ZrCl2 (space group R3m) by ML-r2SCAN+rVV10 and r2SCAN → electron polaron effective mass 0.83 m₀